the cesium cadmium telluride Cs6CdTe4 [P63mc, #186] was studied in ML-r²SCAN+rVV10 (remark: without LO-TO splitting), where its highest zone-center phonon equals 132 cm⁻¹. Rb2LiCd4P2Cl5 [P1] was studied in ML-r²SCAN+rVV10 (remark: without LO-TO splitting), where its highest zone-center phonon equals 445 cm⁻¹. the magnesium vanadium fluoride MgV2F12 [P-1, #2] was studied in ML-r²SCAN+U+rVV10 (remark: without LO-TO splitting), where its highest zone-center phonon equals 795 cm⁻¹. Within ML-r2SCAN meta-GGA, intermetallic Sc3Al2 [P42/mnm, #136] (remark: without LO-TO splitting) is found to have a highest zone-center phonon of 340 cm⁻¹. Within ML-r²SCAN+rVV10, ordered Hg0.25Zn0.75Se [Amm2, #38] (remark: without LO-TO splitting) is found to have a highest zone-center phonon of 224 cm⁻¹. UCs2Br5F [R32, #155] was studied in ML-r²SCAN+rVV10 (remark: without LO-TO splitting), where its highest zone-center phonon equals 339 cm⁻¹. the niobium molybdenum manganese phosphide NbMoMn3P5 [Pnma, #62] was studied in ML-r²SCAN+rVV10 (remark: without LO-TO splitting), where its highest zone-center phonon equals 428 cm⁻¹. Be2GeON2 [P63mc, #186] was studied in ML-r2SCAN meta-GGA (remark: without LO-TO splitting), where its highest zone-center phonon equals 923 cm⁻¹. Within ML-r²SCAN+U, the barium chromium tin oxide Ba3CrSn2O9 [C2/m, #12] (remark: without LO-TO splitting) is found to have a highest zone-center phonon of 763 cm⁻¹. Within ML-r²SCAN+U, FePS4 [P21/m] (remark: without LO-TO splitting) is found to have a highest zone-center phonon of 595 cm⁻¹. Within ML-r2SCAN meta-GGA, the yttrium rubidium copper chloride Y2RbCuCl4 [P-6m2, #187] (remark: without LO-TO splitting) is found to have a highest zone-center phonon of 274 cm⁻¹. Within ML-r2SCAN meta-GGA, WLa3O6Cl3 [P63/m, #176] (remark: without LO-TO splitting) is found to have a highest zone-center phonon of 782 cm⁻¹. intermetallic Mo3Rh [Pm-3n, #223] was studied in ML-r2SCAN meta-GGA (remark: without LO-TO splitting), where its highest zone-center phonon equals 260 cm⁻¹. CuMg3Se2O10 [C2/m, #12] was studied in ML-r2SCAN meta-GGA (remark: without LO-TO splitting), where its highest zone-center phonon equals 878 cm⁻¹. Fe2Ba3O5Te [P4/mmm, #123] was studied in ML-r2SCAN meta-GGA (remark: without LO-TO splitting), where its highest zone-center phonon equals 653 cm⁻¹. Within ML-r²SCAN+U, the titanium iron oxide TiFe2O6 [Amm2, #38] (remark: without LO-TO splitting) is found to have a highest zone-center phonon of 798 cm⁻¹. Within ML-r2SCAN meta-GGA, Sr3Nb2O18V4 [P-1, #2] (remark: without LO-TO splitting) is found to have a highest zone-center phonon of 986 cm⁻¹. Within ML-r²SCAN0, Sr3Lu4O9 [P2/m] (remark: without LO-TO splitting) is found to have a highest zone-center phonon of 687 cm⁻¹. Within ML-B3LYP, Zn9As4P2O24 [C2/c, #15] (remark: without LO-TO splitting) is found to have a highest zone-center phonon of 1091 cm⁻¹. Fr6Te2Se [Immm, #71] was studied in ML-r²SCAN+rVV10 (remark: without LO-TO splitting), where its highest zone-center phonon equals 117 cm⁻¹. Within ML-r2SCAN meta-GGA, Pd2P [Fm-3m] (remark: without LO-TO splitting) is found to have a highest zone-center phonon of 291 cm⁻¹. Within ML-r2SCAN meta-GGA, Nb3Y [Pm-3n] (remark: without LO-TO splitting) is found to have a highest zone-center phonon of 198 cm⁻¹. the lead copper sulfide Pb15CuS48 [Cm, #8] was studied in ML-r²SCAN+rVV10 (remark: without LO-TO splitting), where its highest zone-center phonon equals 612 cm⁻¹. Within ML-r2SCAN meta-GGA, the silver tantalum oxide Ag5TaO5 [Pbam, #55] (remark: without LO-TO splitting) is found to have a highest zone-center phonon of 754 cm⁻¹. Within ML-r²SCAN+U, BaZn3P4O14 [P21/c, #14] (remark: without LO-TO splitting) is found to have a highest zone-center phonon of 1225 cm⁻¹. ZnPt3O8 [R-3m] was studied in ML-r²SCAN+rVV10 (remark: without LO-TO splitting), where its highest zone-center phonon equals 608 cm⁻¹. Within ML-r²SCAN+U, the zirconium vanadium nickel oxide ZrV3NiO10 [F-43m, #216] (remark: without LO-TO splitting) is found to have a highest zone-center phonon of 961 cm⁻¹. PdIn6Al2O8 [Fm-3m] was studied in ML-r2SCAN meta-GGA (remark: without LO-TO splitting), where its highest zone-center phonon equals 715 cm⁻¹. ordered Mg0.5Zn0.5O [P4/mmm, #123] was studied in ML-PBEsol+U (remark: without LO-TO splitting), where its highest zone-center phonon equals 477 cm⁻¹. Y2Te3O12 [Pbcn, #60] was studied in ML-r²SCAN+U (remark: without LO-TO splitting), where its highest zone-center phonon equals 888 cm⁻¹. Within ML-r²SCAN+rVV10, NaFeS2 [I4/mcm] (remark: without LO-TO splitting) is found to have a highest zone-center phonon of 396 cm⁻¹. H24C35BrO8F9 [P2, #3] was studied in ML-r²SCAN+rVV10 (remark: without LO-TO splitting), where its highest zone-center phonon equals 3325 cm⁻¹.